Estimates, from a fitted model

# ML-estimated band gap [eV]; ML-estimated heat of formation [eV/atom]; ML-estimated volume per atom [Å³ per atom]
AgAl0.6Ga0.4Se2 2.3 -0.64 24.1
NaN2.85C0.15 4.9 0.05 14.29
MnCo0.9Ni0.1S2 1.1 -0.72 16.71
Sr3Ge0.96Si0.04O (Pnma) 0.79 -1.57 25.8
Sr2.9Ba0.1Al2O6 5.6 -3.34 13.56
Al2Te2Se 2.3 -0.81 29.9
Sc3CI5 1.1 -1.28 30.1
CsPr2AgSe4 1.7 -1.69 29.8
Al3HfSrN5 3.9 -1.63 12.50
BiSCl0.72I0.28 1.7 -0.62 26.7
KAsS2 2.2 -0.73 27.6
Co2K7O6 1.0 -1.47 19.94
monoclinic Cd3Bi2S2Cl8 (No. 12) 3.1 -1.05 25.4
MgCoSrAs2 0.65 -0.79 21.8
PbHf0.8Zr0.2O3 3.7 -2.72 14.24
CdCl6CsNa3 5.2 -1.95 26.7
Te0.8S0.2 0.67 0.00 31.2
Al0.4Ga0.6As 1.9 -0.51 22.6
RbAsS2 2.4 -0.74 29.3
Sn2SbSe2Cl3 1.8 -0.70 28.2
In0.53Ga0.37Al0.1As0.85P0.15 1.1 -0.37 24.9
NbScYb2O7 3.7 -3.58 12.26
InAs0.46P0.54 0.9 -0.33 26.4
GeO1.94Pt0.06 4.1 -1.90 12.73
Ga0.03Fe1.97BP3O12 3.5 -2.31 11.50
K2.8Rb0.2SmSb2S8 2.1 -1.08 28.6
In0.24Ga0.76As 1.1 -0.37 23.8
Co0.39Ni0.61TiO3 2.3 -2.49 10.23
K4Be0.5Mg0.5P2 1.6 -0.53 33.1
CdSmSbO 1.4 -1.76 21.6
Sb3Ir2Se3 0.73 -0.53 21.8
BiNi8NbMnO14 2.1 -1.58 10.52